Crystal; Method; Remark; Rigid work of separation [J/m^2]
PtHf on amorphous ZrO2; ML-r2SCAN; a learned potential made the glass; 3.8